{"compound": "Ba2SrWO6 (barium strontium tungsten oxide)", "space_group": "C2/m", "system": "point defect Lu_Sr", "method": "ML-r2SCAN with HSE06 band edges", "remark": "further charges may be stable", "(0/+1) level relative to the valence band maximum [eV]": 3.95}
{"compound": "Ta2Ni3S8 (tantalum nickel sulfide)", "space_group": "Pbam", "system": "point defect Mn_Ni", "method": "ML-r2SCAN with HSE06 band edges", "remark": "further charges may be stable", "(0/+1) level relative to the valence band maximum [eV]": 0.58}
{"compound": "Tb3CuSiSe7", "space_group": "P63", "system": "point defect Mg_Cu", "method": "ML-DFT-HSE06", "remark": "further charges may be stable; 4f levels left out", "(0/+1) level relative to the valence band maximum [eV]": 2.34}
{"compound": "BaAg2S2 (barium silver sulfide)", "space_group": "Pnma", "system": "point defect Cu_i", "method": "ML-DFT-HSE06", "remark": "further charges may be stable", "(0/+1) level relative to the valence band maximum [eV]": 1.84}
{"compound": "Na2Al2SeS3", "space_group": "C2", "system": "Sr on Na's site", "method": "ML-DFT-HSE06", "remark": "further charges may be stable", "(0/+1) level relative to the valence band maximum [eV]": 4.00}
{"compound": "SrV2O6 (strontium vanadium oxide)", "space_group": "C2/m", "system": "point defect H_i", "method": "ML-DFT-HSE06", "remark": "further charges may be stable", "(0/+1) level relative to the valence band maximum [eV]": 2.41}
{"compound": "PdSeO4", "space_group": "C2/c", "system": "point defect H_O", "method": "ML-r2SCAN with HSE06 band edges", "remark": "further charges may be stable", "(0/+1) level relative to the valence band maximum [eV]": 0.61}
{"compound": "Mg2PN3", "space_group": "Cmc21", "system": "N vacancy", "method": "ML-r2SCAN with HSE06 band edges", "remark": "further charges may be stable", "(0/+1) level relative to the valence band maximum [eV]": 3.32}
{"compound": "Mg8Zn3GeTe12", "space_group": "P1", "system": "point defect Pr_Mg", "method": "ML-DFT-HSE06", "remark": "further charges may be stable; 4f levels left out", "(0/+1) level relative to the valence band maximum [eV]": 1.64}
{"compound": "SrO3 (strontium oxide)", "space_group": "P-421m", "system": "point defect Cl_O", "method": "ML-DFT-HSE06", "remark": "further charges may be stable", "(0/+1) level relative to the valence band maximum [eV]": 1.19}
{"compound": "Ca3WO6 (calcium tungsten oxide)", "space_group": "R-3", "system": "point defect Li_i", "method": "ML-r2SCAN with HSE06 band edges", "remark": "further charges may be stable", "(0/+1) level relative to the valence band maximum [eV]": 3.91}
{"compound": "CaC2O4", "space_group": "Pmna", "system": "point defect N_O", "method": "ML-DFT-HSE06", "remark": "further charges may be stable", "(0/+1) level relative to the valence band maximum [eV]": 2.53}
{"compound": "YAl3N4 (yttrium aluminum nitride)", "space_group": "Cm", "system": "point defect Va_N", "method": "ML-DFT-HSE06", "remark": "further charges may be stable", "(0/+1) level relative to the valence band maximum [eV]": 2.76}
{"compound": "TlAsSe2", "space_group": "Pbca", "system": "point defect Va_Se", "method": "ML-DD-RSH-CAM", "remark": "further charges may be stable", "(0/+1) level relative to the valence band maximum [eV]": 0.65}
{"compound": "Y3BiO7", "space_group": "P-1", "system": "Fe on Bi's site", "method": "ML-DFT-HSE06", "remark": "further charges may be stable", "(0/+1) level relative to the valence band maximum [eV]": 0.36}
{"compound": "HgRh2Se4 (mercury rhodium selenide)", "space_group": "Fd-3m", "system": "point defect Tm_Hg", "method": "ML-DD-RSH-CAM", "remark": "further charges may be stable; 4f levels left out", "(0/+1) level relative to the valence band maximum [eV]": 0.94}
{"compound": "SiIrSe", "space_group": "P21", "system": "point defect H_i", "method": "ML-r2SCAN with HSE06 band edges", "remark": "further charges may be stable", "(0/+1) level relative to the valence band maximum [eV]": 1.19}
{"compound": "NaZrSeS4", "space_group": "P-3m1", "system": "F on Se's site", "method": "ML-r2SCAN+rVV10 with HSE06 band edges", "remark": "further charges may be stable", "(0/+1) level relative to the valence band maximum [eV]": 0.69}
{"compound": "SrMgBi2O5 (strontium magnesium bismuth oxide)", "space_group": "P21/c", "system": "point defect Va_Bi", "method": "ML-DFT-HSE06", "remark": "further charges may be stable", "(0/+1) level relative to the valence band maximum [eV]": 1.08}
{"compound": "Cs2CdSe3 (cesium cadmium selenide)", "space_group": "Cc", "system": "point defect Br_Se", "method": "ML-r2SCAN+rVV10 with HSE06 band edges", "remark": "further charges may be stable", "(0/+1) level relative to the valence band maximum [eV]": 1.14}
{"compound": "Sr9Ga2Zn4O14 (strontium gallium zinc oxide)", "space_group": "C2/m", "system": "point defect Va_O", "method": "ML-r2SCAN with HSE06 band edges", "remark": "further charges may be stable", "(0/+1) level relative to the valence band maximum [eV]": 1.60}
{"compound": "GdBi3O4Cl4", "space_group": "P4mm", "system": "O vacancy", "method": "ML-DD-RSH-CAM", "remark": "further charges may be stable", "(0/+1) level relative to the valence band maximum [eV]": 3.26}
{"compound": "CaAgSb (calcium silver antimonide)", "space_group": "Pnma", "system": "point defect Th_Ca", "method": "ML-DFT-HSE06", "remark": "further charges may be stable", "(0/+1) level relative to the valence band maximum [eV]": 0.33}
{"compound": "HfF4 (hafnium fluoride)", "space_group": "P21/c", "system": "point defect S_F", "method": "ML-r2SCAN with HSE06 band edges", "remark": "further charges may be stable", "(0/+1) level relative to the valence band maximum [eV]": 3.71}